crystal, symmetry, method, result
SnInCuS4 thiospinel, Imma, ML-DFT (r2SCAN), r2SCAN high-frequency relative permittivity 8.7
WTc3Al3K3Se14, P-6m2, ML-r²SCAN and r²SCAN+rVV10, ε_∞ 7.81
NaYP2S6, P-1, ML-hybrid DFT (HSE06), ε_∞ 4.79
CdMgLi2P2, P-3c1, ML-DFT (r2SCAN), r2SCAN high-frequency relative permittivity 8.3
Ta3Th2Na2Ba7N13, P-1, ML-DFT (r2SCAN), r2SCAN high-frequency relative permittivity 5.60
CeInO3F, P-62c, ML-r²SCAN+U and HSE06, ε_∞ 4.61
ordered GeS0.5Se0.5, R-3m, ML-hybrid DFT (HSE06), ε_∞ 21.8
C24H12I4N2, P-1, ML-hybrid DFT (HSE06), ε_∞ 3.89
Ti3O5, P-1, ML-r²SCAN+U and HSE06, ε_∞ 6.01
Tc2Ti2Ba5O13, Cmcm, ML-DFT (r2SCAN), ε_∞ 5.95
LuSF, R-3m, ML-DFT (r2SCAN), ε_∞ 4.59
double perovskite MoMgSr2O6, P2_1/c, ML-hybrid DFT (HSE06), ε_∞ 4.18
CoZnMg30O32, P4/mmm, ML-hybrid DFT (HSE06), ε_∞ 3.04
Sb(BO3)(SeO3), P-1, ML-DFT (r2SCAN), r2SCAN high-frequency relative permittivity 3.57
TiSrGeO5, C2/c, ML-hybrid DFT (HSE06), ε_∞ 3.98
Ga16BiSb15, I-43m, ML-DFT (r2SCAN), r2SCAN high-frequency relative permittivity 15.6
Sn6Cd2ZnCa3P12, Amm2, ML-r²SCANh, ε_∞ 9.4
SrCa2Sn2O7, C2/m, ML-DFT (r2SCAN), r2SCAN high-frequency relative permittivity 3.73
In2CaRa2P4, Cmmm, ML-hybrid DFT (HSE06), ε_∞ 8.6
Ca6ScAlB6O18, R-3, ML-hybrid DFT (HSE06), ε_∞ 2.94
Zr2RaO5, Cmcm, "ML-HSE06, on the structure from r²SCAN", high-frequency dielectric constant (HSE06) 3.82
CuSeO3, P2_1/m, ML-r²SCAN+U and HSE06, ε_∞ 3.74
AlZnNa7Si3O12, P1, ML-DFT (r2SCAN), r2SCAN high-frequency relative permittivity 2.44
PdSrF6, R-3, ML-hybrid DFT (HSE06), ε_∞ 2.45
Ni4Ti3Ge3O16, P1, ML-DFT (r2SCAN), ε_∞ 4.82
YKO2, R-3m, ML-hybrid DFT (HSE06), ε_∞ 3.19
KCuPO4·H2O, P2_1/c, ML-DFT (r2SCAN), r2SCAN high-frequency relative permittivity 2.80
InVTiY3O9, Cmc2_1, ML-DFT (r2SCAN), r2SCAN high-frequency relative permittivity 5.14
Ti5Ba4Ge4O22, C2/c, ML-DFT (r2SCAN), ε_∞ 4.33
Ru2SrBaO8, R-3, ML-DFT (r2SCAN), r2SCAN high-frequency relative permittivity 3.81
LiRb2PO4, Cmc2_1, ML-hybrid DFT (HSE06), ε_∞ 2.39
Li2NpSnSe4, P2/m, ML-DFT (r2SCAN), r2SCAN high-frequency relative permittivity 9.7